Surrogate-model predictions

formula; method; remark; result
TaGe2(10-11) on MoP(10-11); ML-estimated r²SCAN+rVV10; -; separation work 3 J m⁻²
Ni(110) on CuGaS2(110); ML-estimated r²SCAN+rVV10; this method failed a lab check: work of separation; separation work 2.2 J m⁻²
BeS(110) on LaYO3(100); ML-estimated r²SCAN+rVV10; -; separation work 1.6 J m⁻²
Pm-3m TaIr3(111) on Pn-3m SiC2N4(111); ML-estimated r²SCAN+rVV10; this method failed a lab check: work of separation; separation work 1.7 J m⁻²
Zn(0001) on MoN(10−10) (δ-MoN structure); ML-estimated r²SCAN+rVV10; this method has passed no lab check, and failed one on pairs that react; ideal work of separation (W_sep) 1.4 J m⁻²
SrTe(100) on PtS(110); ML-estimated r²SCAN+rVV10; -; separation work 1.1 J m⁻²
RhSi(100) on Nb3Te(100); ML-estimated r²SCAN+rVV10; -; separation work 3.4 J m⁻²
Co2AlSi2(11-20) on Li(100); ML-estimated r²SCAN+rVV10; -; separation work 2 J m⁻²
P4/mmm FePt(001) on I4/mcm CoSn2(100); ML-estimated r²SCAN+rVV10; -; separation work 3 J m⁻²
InBr(010) on TiO2(100) (P42/mnm); ML-estimated r²SCAN+rVV10; -; separation work 0.3 J m⁻²
BiTi8O7(010) on Ni3N(0001); ML-estimated r²SCAN+rVV10; -; separation work 3.1 J m⁻²
SmRh(100) on YB6(110); ML-estimated r²SCAN+rVV10; -; separation work 4.1 J m⁻²
YB2(10-10) on Ta2Si(112); ML-estimated r²SCAN+rVV10; -; separation work 5.6 J m⁻²
Pm-3m Sc3InN(110) on F-43m InAs(110); ML-estimated r²SCAN+rVV10; this method failed a lab check: work of separation; separation work 2.2 J m⁻²
Pt(100) on CaF2(111); ML-estimated r²SCAN+rVV10; this method failed a lab check: work of separation; separation work 0.5 J m⁻²
Im-3m Mo(110) on I-42d CuGaS2(110); ML-estimated r²SCAN+rVV10; this method failed a lab check: work of separation; separation work 2.5 J m⁻²